Estimates, from a fitted model

Columns: ML-estimated band gap [electron-volts]; ML-estimated thermal conductivity [W/(m K)]
Rb3YCl6 (P2_1/c, No. 14) is 6.6, 0.91
ScPd0.95In0.05Sb is 0.23, 4.41
Cd7GeSe5I is 1.5, 0.97
Ge0.44Al0.56O2 is 6.0, 9.4
EuGe2As2 is 0.80, 2.60
Tl0.9Rb0.1AgS (Pnma, No. 62) is 1.2, 0.292
ZnInGaSSe3 is 2.5, 2.24
SnH5CI2.83Br0.17N2 is 1.6, 1.14
Ca3TiSn2O9 is 3.7, 2.74
KBa2Nb3O10 is 3.3, 1.78
Zn0.42Ni0.58O (P63mc) is 3.6, 8.9
Tl1.6Rb0.4Se (Fm-3m, No. 225) is 0.9, 0.454
GeCl2 is 4.1, 1.57
AlCuS0.86Se1.14 is 3.0, 2.39
MgBeAg4Ge2S8 is 2.8, 0.56
InKSe3Sr is 2.6, 1.10
Ga7Sb3As4 is 0.78, 12.2
Ba3LiIrO6 is 0.40, 1.46
Pb(SO3)2 is 4.8, 1.42
K3Nd3Ge7Se20 is 2.0, 0.67
K2Ti(AsSe3)2 is 1.1, 0.73
CoBi25O39 is 2.7, 1.14
AgFe0.02Ga0.98O2 is 2.6, 5.7
EuTlPSe4 is 1.8, 0.71
Y0.9As0.1H0.2O1.4 is 4.1, 2.58
Na3HgBiS4 is 1.9, 0.56
In1.2Sb0.8Te3 is 0.52, 0.51
AsCeS3 is 1.8, 0.99
BaAl4S1.75Se5.25 is 3.5, 0.84
In2Mg3S6 is 3.3, 2.25
Ag0.1Cu0.9BSe3 (P2_1/c, No. 14) is 1.4, 1.67
NaCa3FeO6 (R-3c) is 1.6, 2.89